Machine-learning estimates for real and hypothetical materials (not simulated directly).

amorphous SiO2/HfO2 with an oxide layer of 50% Ac and 50% Tm; ML-r²SCAN (remark: a learned potential made the glass; this method failed a lab check; the HfO2 is largely crystalline); threshold shift -0.433 V
a-SiO2/(B,Ti)O_x/a-HfO2 (B:Ti = 50:50 in the interlayer); ML-r²SCAN (remark: a learned potential made the glass; this method failed a lab check; the HfO2 is largely crystalline); threshold shift -0.112 V
a-SiO2/(Ba,W)O_x/a-HfO2 (Ba:W = 50:50 in the interlayer); ML-r²SCAN (remark: a learned potential made the glass; this method failed a lab check; the HfO2 is largely crystalline); threshold shift -0.815 V
amorphous SiO2/HfO2 with an oxide layer of 50% Lu and 50% La, at 3.6×10¹⁴ cations/cm²; ML-r²SCAN (remark: a learned potential made the glass; this method failed a lab check; the HfO2 is largely crystalline); threshold shift -0.449 V
a-SiO2/(V,In)O_x/a-HfO2 (V:In = 75:25 in the interlayer); ML-r²SCAN (remark: a learned potential made the glass; this method failed a lab check; the HfO2 is largely crystalline); threshold shift -0.179 V
a-SiO2/(Al,Po)O_x/a-HfO2 (Al:Po = 50:50 in the interlayer); ML-r²SCAN (remark: a learned potential made the glass; this method failed a lab check; the HfO2 is largely crystalline); threshold shift -0.600 V
a-SiO2/(Cs,Lu)O_x/a-HfO2 (Cs:Lu = 75:25 in the interlayer); ML-r²SCAN (remark: a learned potential made the glass; this method failed a lab check; the HfO2 is largely crystalline); threshold shift -1.739 V
a-SiO2/(Ge,Sm)O_x/a-HfO2 (Ge:Sm = 50:50 in the interlayer); ML-r²SCAN (remark: a learned potential made the glass; this method failed a lab check; the HfO2 is largely crystalline); threshold shift -0.263 V
amorphous SiO2/HfO2 stack with an oxide layer whose cations are 50% silver and 50% samarium at a combined areal density of 10.9×10¹⁴ cm⁻²; ML-r²SCAN (remark: a learned potential made the glass; this method failed a lab check; the HfO2 is largely crystalline); threshold shift -0.842 V
a-SiO2/(Ga,Ge)O_x/a-HfO2 (Ga:Ge = 50:50 in the interlayer); ML-r²SCAN (remark: a learned potential made the glass; this method failed a lab check; the HfO2 is largely crystalline); threshold shift 0.069 V
a-SiO2/(Ga,B)O_x/a-HfO2 (Ga:B = 75:25 in the interlayer); ML-r²SCAN (remark: a learned potential made the glass; this method failed a lab check; the HfO2 is largely crystalline); threshold shift 0.097 V
a-SiO2/(P,Tl)O_x/a-HfO2 (P:Tl = 75:25 in the interlayer); ML-r²SCAN (remark: a learned potential made the glass; this method failed a lab check; the HfO2 is largely crystalline); threshold shift -0.810 V
amorphous SiO2/HfO2 with an oxide layer of 75% Gd and 25% Ga; ML-r²SCAN (remark: a learned potential made the glass; this method failed a lab check; the HfO2 is largely crystalline); threshold shift -0.345 V
a-SiO2/(Be,Te)O_x/a-HfO2 (Be:Te = 75:25 in the interlayer); ML-r²SCAN (remark: a learned potential made the glass; this method failed a lab check; the HfO2 is largely crystalline); threshold shift -0.112 V
a-SiO2/(Ga,Mo)O_x/a-HfO2 (Ga:Mo = 50:50 in the interlayer); ML-r²SCAN (remark: a learned potential made the glass; this method failed a lab check; the HfO2 is largely crystalline); threshold shift -0.018 V
a-SiO2/(Ti,Dy)O_x/a-HfO2 (Ti:Dy = 75:25 in the interlayer); ML-r²SCAN (remark: a learned potential made the glass; this method failed a lab check; the HfO2 is largely crystalline); threshold shift -0.125 V
a-SiO2/(Po,P)O_x/a-HfO2 (Po:P = 75:25 in the interlayer); ML-r²SCAN (remark: a learned potential made the glass; this method failed a lab check; the HfO2 is largely crystalline); threshold shift -0.980 V
a-SiO2/(Li,La)O_x/a-HfO2 (Li:La = 75:25 in the interlayer); ML-r²SCAN (remark: a learned potential made the glass; this method failed a lab check; the HfO2 is largely crystalline); threshold shift -0.836 V
a-SiO2/(B,Y)O_x/a-HfO2 (B:Y = 75:25 in the interlayer); ML-r²SCAN (remark: a learned potential made the glass; this method failed a lab check; the HfO2 is largely crystalline); threshold shift -0.229 V
a-SiO2/(Sm,Ho)O_x/a-HfO2 (Sm:Ho = 75:25 in the interlayer); ML-r²SCAN (remark: a learned potential made the glass; this method failed a lab check; the HfO2 is largely crystalline); threshold shift -0.462 V
a-SiO2/(Li,Mo)O_x/a-HfO2 (Li:Mo = 50:50 in the interlayer); ML-r²SCAN (remark: a learned potential made the glass; this method failed a lab check; the HfO2 is largely crystalline); threshold shift -0.761 V
a-SiO2/(W,Zr)O_x/a-HfO2 (W:Zr = 75:25 in the interlayer); ML-r²SCAN (remark: a learned potential made the glass; this method failed a lab check; the HfO2 is largely crystalline); threshold shift -0.177 V
amorphous SiO2/HfO2 with an oxide layer of 75% Nb and 25% Ti; ML-r²SCAN (remark: a learned potential made the glass; this method failed a lab check; the HfO2 is largely crystalline); threshold shift -0.199 V
a-SiO2/(Nb,Yb)O_x/a-HfO2 (Nb:Yb = 75:25 in the interlayer); ML-r²SCAN (remark: a learned potential made the glass; this method failed a lab check; the HfO2 is largely crystalline); threshold shift -0.125 V
a-SiO2/(Ba,Ho)O_x/a-HfO2 (Ba:Ho = 50:50 in the interlayer); ML-r²SCAN (remark: a learned potential made the glass; this method failed a lab check; the HfO2 is largely crystalline); threshold shift -0.921 V
a-SiO2/(Zr,Al)O_x/a-HfO2 (Zr:Al = 75:25 in the interlayer); ML-r²SCAN (remark: a learned potential made the glass; this method failed a lab check; the HfO2 is largely crystalline); threshold shift -0.028 V
a-SiO2/(Ba,Na)O_x/a-HfO2 (Ba:Na = 75:25 in the interlayer); ML-r²SCAN (remark: a learned potential made the glass; this method failed a lab check; the HfO2 is largely crystalline); threshold shift -1.452 V
a-SiO2/(P,Be)O_x/a-HfO2 (P:Be = 75:25 in the interlayer); ML-r²SCAN (remark: a learned potential made the glass; this method failed a lab check; the HfO2 is largely crystalline); threshold shift -0.312 V
a-SiO2/(Sr,Ag)O_x/a-HfO2 (Sr:Ag = 75:25 in the interlayer); ML-r²SCAN (remark: a learned potential made the glass; this method failed a lab check; the HfO2 is largely crystalline); threshold shift -1.247 V
a-SiO2/(Yb,Sr)O_x/a-HfO2 (Yb:Sr = 50:50 in the interlayer); ML-r²SCAN (remark: a learned potential made the glass; this method failed a lab check; the HfO2 is largely crystalline); threshold shift -0.776 V
a-SiO2/(Gd,Eu)O_x/a-HfO2 (Gd:Eu = 75:25 in the interlayer); ML-r²SCAN (remark: a learned potential made the glass; this method failed a lab check; the HfO2 is largely crystalline); threshold shift -0.451 V
amorphous SiO2/HfO2 stack with an oxide layer whose cations are 50% gallium and 50% calcium at a combined areal density of 10.9×10¹⁴ cm⁻²; ML-r²SCAN (remark: a learned potential made the glass; this method failed a lab check; the HfO2 is largely crystalline); threshold shift -0.451 V